Estimates, from a fitted model

Columns: ML-estimated characteristic Debye temperature [K]; ML-estimated formation enthalpy [eV/atom]; ML-estimated tensile modulus [GPa]; ML-estimated isotropic shear modulus [GPa]
La3P is 200 -0.88 68 26.4
MgAl₂Pd₅ is 330 -0.81 161 58
CdGa₂TeSe₃ is 210 -0.68 52 20.2
CeMnGe₃ is 270 -0.54 126 50
LaAgB₃ is 490 -0.45 216 89
Hf5Al3Co6Ru3 is 350 -0.60 217 82
PrRhGa₅ is 340 -0.62 138 55
SmCu4Si is 350 -0.37 142 54
HfNbP is 380 -1.11 277 109
Ag₂Te₄HgGe is 150 -0.11 37.8 13.8
ZrSb₂As₂ is 290 -0.53 106 41.6
Li2CdSn is 250 -0.35 51 20.7
TaSe₁.₅₇Te₀.₄₃ is 180 -0.80 65 25.7
Te₃Pb (space group Cmcm) is 140 -0.18 38.0 14.9
Ca₃BAs₃ is 280 -0.90 60 24.5
Bi₁.₈₃Pb₀.₁₇Pd is 160 -0.23 60 20.7